| Crystal | Space group | System | Method | Remark | Result |
|---|---|---|---|---|---|
| Zr-terminated CaZrO$_{3}$(010)–Cu(001) interface | - | - | ML-r2SCAN+rVV10 with HSE06 band edges | - | electron barrier 2.17 eV |
| Ca$_{4}$ZnNi$_{3}$Si$_{8}$O$_{24}$ | #5 | - | ML-hybrid DFT (HSE06) | - | predicted band gap 5.73 eV |
| HfNbN$_{2}$ | #57 | neutral vacancy on the N sublattice, N-rich conditions | ML-DFT (r2SCAN) | - | formation energy 3.02 eV |
| CdZn$_{4}$Te$_{4}$S | #44 | Li dopant on a Zn site, growth conditions giving the lowest defect formation energy | ML-r2SCAN+rVV10 with HSE06 band edges | further charges may be stable | formation energy with Fermi level in mid gap -0.14 eV |
| amorphous SnSiZnO$_{x}$ (Sn:Si:Zn = 70:22:8) | - | - | ML-r2SCAN+rVV10 | a learned potential made the glass | density 5.55 g/cm³ |
| TiW$_{2}$O$_{7}$ | #7 | absolute temperature 300 K | ML-r2SCAN+U | - | isotopically pure lattice thermal conductivity 8.3 W/(m K) |
| AcRhGe$_{3}$(011) surface | #63 | - | ML-DFT (r2SCAN) | - | surface energy 0.98 J/m² |
| AlN(10$\bar{1}$0) (P6$_{3}$mc)/GeS(100) (Pnma) heterojunction | - | - | ML-r2SCAN+rVV10 with HSE06 band edges | - | valence offset (film less substrate) -1.98 eV |
| FeB | #63 | $\mathrm{B_{i}}$ migration, path: the easiest | ML-r2SCAN on a learned potential's paths | - | migration barrier 1.33 eV |
| SrMgFeBiRh4 | P4/mmm | - | ML-DFT (r2SCAN) | - | plasma frequency 3.29 eV |
| amorphous La38Ga29Te33 | - | - | ML-r2SCAN+rVV10 | a learned potential made the glass | Young's modulus 46.9 GPa |
| Ca$_{3}$Zn$_{4}$Fe$_{2}$Rh$_{7}$Se$_{2}$ | #119 | - | ML-DFT (r2SCAN) | - | bulk modulus 112 GPa |
| K$_{2}$CuVSe$_{2}$S$_{2}$ | #5 | - | ML-DFT (r2SCAN) | - | shear modulus 9.4 GPa |
| Zn$_{2}$InNbN$_{4}$ | #149 | - | ML-r2SCAN+rVV10 | - | hole mass 1.35 m_e |
| OGaCl$_{4}$ | #112 | vacancy on the Cl sublattice | ML-r2SCAN with HSE06 band edges | further charges may be stable | transition level above valence band (+1/0) 1.44 eV |
| MgIr$_{4}$B$_{3}$ | #47 | - | ML-DFT (r2SCAN) | - | formation energy -0.40 eV per atom |
| Sr3Pd2Ag4 | C2/m | - | ML-DFT (r2SCAN) | - | formation energy -0.37 eV per atom |
| Y$_{5}$TaMo$_{2}$O$_{16}$ | #13 | - | ML-r2SCANh | - | predicted band gap 3.56 eV |
| amorphous Hf-Si-Y-O-N (cation ratio Hf:Si:Y = 64:20:16, N/(N+O) = 0.24) | - | - | ML-r2SCAN+rVV10 | a learned potential made the glass | density 7.72 g/cm³ |
| BaHf0.5Ge0.5O3/KNbO3 on Ca0.5Pb0.5Sn0.5Ti0.5O3(001) | - | - | an ML model of a dielectric-dependent hybrid + spin-orbit coupling | this method failed a lab check | electron barrier from the first layer into the second -3.38 eV |
| Y2MgAg5 | I4/mmm | - | ML-DFT (PBEsol) | - | shear modulus 26.1 GPa |
| Mn$_{2}$Si(P$_{2}$O$_{7}$)$_{2}$(10$\bar{1}$) surface | #15 | from the bulk band edges | ML-hybrid DFT (HSE06) | - | ionization potential 7.94 eV |
| amorphous Hf37Al25Y20Ta18 oxide | - | - | ML-r2SCAN+rVV10 | a learned potential made the glass | density 7.17 g/cm³ |
| bcc Ta | - | dilute Ca solute | ML-DFT (r2SCAN) | - | heat of solution from its element 3.01 eV |